Estimates, from a fitted model

Columns: ML-estimated enthalpy of formation ΔH_f [eV/atom]; ML-estimated melting temperature [K]
MgSe2 = -1.0 1217
Cs2Sr3Re3PdF24 = -2.8 803
AgAs3C4 = 0.68 709
Ti4NbRh5 = -0.68 1960
K2AgNdCl6 = -2.1 803
PrFeS3 = -1.5 1485
CsIn2Te3Br (Fm-3m) = -0.8 904
Ca2TeO5 = -2.5 1994
Cs2Se = -1.3 919
K2Ca9Co4O14 = -2.5 1856
ScCo2Re4ClO17 = -1.8 1225
HoP3O9 = -2.9 1259
Tb0.4Tm0.6Au = -0.9 1806
ScBr5 = -1.4 481
HfF2 = -3.1 1484
Ca6C3N8 = -1.0 1658